A fitted model's guesses for known or invented materials (not first-principles results):

[ML-r2SCAN+rVV10] α-In2Se3 monolayer (octahedral In down) in contact with NiAl(110): unrelaxed work of separation = 2.3 J/m²
[ML-r2SCAN+rVV10 with HSE06 band edges] 3C-Ag(111) contact to tetragonal HgCdTe2(001) [zincblende (100)] (remark: this method failed a lab check): electron barrier = -0.3 eV
[ML-r2SCAN+rVV10 with HSE06 band edges] BiOBr monolayer in contact with Ti2CCl2 (remark: this method failed a lab check): electron barrier = -0.1 eV
[ML-r²SCAN] B8Cu5Bi2 in No. 123: shear modulus = 40 GPa
[ML-r²SCAN] Sr8PK2C8 in No. 12: plasma frequency = 1.5 eV
[ML-HSE] Cd5Nb4O15 in P63mc: estimated band gap = 3.8 eV
[ML-r2SCAN with HSE06's shift] amorphous Al–Zr–La–O (13.5 at.% Al, 13.1 at.% Zr, 10.8 at.% La and 62.6 at.% O) (remark: a learned potential made the glass; this method failed a lab check): estimated Tauc gap = 5.4 eV
[ML-r2SCAN with HSE06 band edges] Ag3NSeO3 in R3c, S on N's site (remark: further charges may be stable): transition level above valence band (+1/0) = 1.1 eV